Compound & Symmetry & Method & Predicted energy gap [eV] \\
\hline
Mg$_6$TaNbPd$_4$Pt$_4$ & Pm & ML-hybrid DFT (HSE06) & 0.00 \\